{"compound": "ZnGa2GeAs4", "space_group": "I-42m", "system": "Ga-on-Zn antisite (Ga_{Zn}), in the growth that favours it most", "method": "ML-r²SCAN with HSE06 band edges", "remark": "further charges may be stable", "formation energy (EF = Eg/2) [eV]": 0.2}
{"compound": "Cs2Li3Zr2Ag3Se8", "space_group": "C2", "method": "ML-r²SCAN+rVV10", "conduction-band effective mass [m_e]": 1.6}
{"compound": "V3SnAsO10", "space_group": "P21", "method": "ML-r²SCAN+U, with HSE06's ε∞", "static k value": 15}
{"compound": "amorphous W42Co52Si6", "method": "ML-DFT-r2SCAN", "remark": "a learned potential made the glass", "energy of formation ΔEf [eV/atom]": 0.2}
{"compound": "(11-3)-oriented CsLiCdO2 surface", "space_group": "C2/m", "method": "ML-DFT-r2SCAN", "IP [eV]": 3.3}
{"compound": "BaRu2O6", "space_group": "Pbam", "method": "ML-DFT-HSE06", "predicted bandgap [eV]": 1.6}
{"compound": "amorphous Si-Y-Ti-O-N (cation ratio Si:Y:Ti = 77:18:5, N/(N+O) = 0.09)", "method": "ML-DFT-HSE06", "remark": "a learned potential made the glass", "predicted E_gap (incl. tail states) [eV]": 4.2}
{"compound": "TiMnFe8Ge3", "space_group": "F-43m", "method": "ML-DFT-HSE06", "predicted bandgap [eV]": 0.0}
{"compound": "hexagonal Mg(10-11)/cubic RbF(100) interface", "method": "ML-r²SCAN+rVV10", "remark": "this method failed a lab check", "work of separation W_sep [J m-2]": 0.3}
{"compound": "Ba9Ca17MgO27", "space_group": "P3m1", "system": "O vacancy (V_{O})", "method": "ML-DFT-HSE06", "remark": "further charges may be stable", "transition level ε(0/+) measured from the VBM [eV]": 3.8}
{"compound": "(11-22)-oriented SrRhTeO6 surface", "space_group": "P312", "system": "from the bulk band edges", "method": "ML-DFT-HSE06", "IP [eV]": 6.7}
{"compound": "crystalline Hf3VN4/a-ZrO2 stack, with 4.5 interfacial O atoms per nm²", "method": "ML-DFT-r2SCAN", "remark": "a learned potential made the glass", "work of separation W_sep without relaxation [J m-2]": 5.4}